Output of a DFT surrogate for known or invented materials:

We ran ML-DFT (r2SCAN) on LaPt<sub>2</sub>Zn in Pmmn, No. 59 and found that its plasma frequency is 4.2 eV.